Approximate values: calculated results with some random noise added.

Here the segregation energy (from the interior of Ge) for N_Ge at the GaAs/Ge(001) heterointerface (at a coverage of 1.55 × 10¹⁴ atoms cm⁻²) is given by approximate DFT-r2SCAN as -0.38 eV.
For H_i at the Al0.25Ga0.75N/GaN(0001) heterointerface (at a coverage of 2.85 × 10¹⁴ atoms cm⁻²), approximate DFT-r2SCAN gives the segregation energy (from the interior of GaN) as 0.01 eV.
We consider silicon sitting on aluminum or gallium sites where the AlAs layer meets the underlying GaAs(001) (at a coverage of 0.78 × 10¹⁴ atoms cm⁻²), for which the approximate DFT-r2SCAN segregation energy (from the interior of GaAs) is about 0.14 eV.
The entry for tellurium sitting on arsenic or phosphorus sites where the In0.5Al0.5As layer meets the underlying InP(001) (at a coverage of 0.72 × 10¹⁴ atoms cm⁻²) records the approximate DFT-r2SCAN segregation energy (from the interior of In0.5Al0.5As) as about -0.14 eV.
Approximate DFT-HSE06 puts the segregation energy (from the interior of Si) for an interfacial S_Ge or S_Si defect in the Ge/Si(110) heterostructure (at a coverage of 1.59 × 10¹⁴ atoms cm⁻²) at about -0.32 eV.
Estimated segregation energy (from the interior of GaN) for zinc sitting on aluminum or gallium sites where the AlN layer meets the underlying GaN(0001) (at a coverage of 2.85 × 10¹⁴ atoms cm⁻²) (approximate DFT-r2SCAN): about -0.10 eV.
Q: What is the approximate DFT-HSE06 segregation energy (from the interior of Ge) for an interfacial Sn_Ge or Sn_Si defect in the Ge/Si(111) heterostructure (at a coverage of 1.95 × 10¹⁴ atoms cm⁻²)? A: -0.08 eV.
Method: approximate DFT-HSE06; property: segregation energy (from the interior of InP); structure: Al in place of Ga or In at the interface of In0.5Ga0.5As on InP(001) (1.43×10¹⁴ per cm²); value: about 0.0 eV.
The segregation energy (from the interior of Si0.5Ge0.5) obtained with approximate DFT-HSE06 for the Si0.5Ge0.5/Si(001) heterojunction with N on an interfacial Ge or Si site (at a coverage of 1.69 × 10¹⁴ atoms cm⁻²) (remark: another sort of site lies lower; the alloy is an ordered stand-in) is about -0.3 eV.
For Ga in place of Ge or Si at the interface of Si0.5Ge0.5 on Si(001) (1.69×10¹⁴ per cm²) (remark: the alloy is an ordered stand-in), the approximate DFT-r2SCAN segregation energy (from the interior of Si) is -0.32 eV.
The approximate DFT-r2SCAN result for the segregation energy (from the interior of In0.5Al0.5As) of Se in place of As or P at the interface of In0.5Al0.5As on InP(001) (0.72×10¹⁴ per cm²) is -0.1 eV.
As for H_i at the In0.5Al0.5As/In0.5Ga0.5As(001) heterointerface (at a coverage of 1.44 × 10¹⁴ atoms cm⁻²), the segregation energy (from the interior of In0.5Al0.5As) with approximate DFT-HSE06 comes out at about -0.2 eV.
The approximate DFT-r2SCAN value of the segregation energy (from the interior of In0.5Ga0.5As) for Cl_i at the In0.5Ga0.5As/InP(001) heterointerface (at a coverage of 1.43 × 10¹⁴ atoms cm⁻²) (remark: a nearly equal site gives another shift) is 0.2 eV.
For Pb in place of Ge or Si at the interface of Ge on Si(001) (1.69×10¹⁴ per cm²), the approximate DFT-r2SCAN segregation energy (from the interior of Ge) is 0.01 eV.
The approximate DFT-HSE06 prediction for the segregation energy (from the interior of GaN) of magnesium sitting on gallium or indium sites where the In0.25Ga0.75N layer meets the underlying GaN(0001) (at a coverage of 2.85 × 10¹⁴ atoms cm⁻²) is -0.06 eV.
The segregation energy (from the interior of AlN) obtained with approximate DFT-HSE06 for zinc sitting on aluminum or gallium sites where the AlN layer meets the underlying GaN(0001) (at a coverage of 2.85 × 10¹⁴ atoms cm⁻²) is -0.2 eV.
The segregation energy (from the interior of Si) for the Si0.5Ge0.5/Si(110) heterojunction with Sn on an interfacial Ge or Si site (at a coverage of 1.19 × 10¹⁴ atoms cm⁻²) (remark: the alloy is an ordered stand-in), according to approximate DFT-r2SCAN, is about 0.0 eV.
